ML-r2SCAN gives Li2Gd4Bi8O19 in C2 a shear modulus μ of 27.9 GPa.
ML-r2SCAN gives Ti6Mg2YTb2Ge6 in Pnma, no. 62 a shear modulus μ of 65 GPa.
ML-PBEsol predicts that TlAg4Se3 in P4/mmm has a shear modulus μ of 11.8 GPa.
ML-r2SCAN predicts that FeCr14Hf21Ge30 in Pnma, no. 62 has a shear modulus μ of 87 GPa.
ML-r2SCAN predicts that NbHfN2 in P63/mmc, no. 194 has a shear modulus μ of 155 GPa.
ML-r2SCAN predicts that AlBe2P5 in I-4, no. 82 has a shear modulus μ of 64 GPa.
ML-r2SCAN gives La2USbS8 in R-3m a shear modulus μ of 17.3 GPa.
ML-r2SCAN+rVV10 predicts that InCrTb3As3Se12 in Cmc21, no. 36 has a shear modulus μ of 22.0 GPa.
ML-r2SCAN+rVV10 gives CaLa2AuN in P4/mmm a shear modulus μ of 36.6 GPa.
ML-r2SCAN gives Ba3In13 in P4/mmm a shear modulus μ of 16.6 GPa.
ML-r2SCAN gives Li3Y4Er2Si4Ru2 in P63/mmc, no. 194 a shear modulus μ of 47.2 GPa.
ML-r2SCAN gives Pd7Ga27Zn2Ca9 in P63/mmc, no. 194 a shear modulus μ of 44.7 GPa.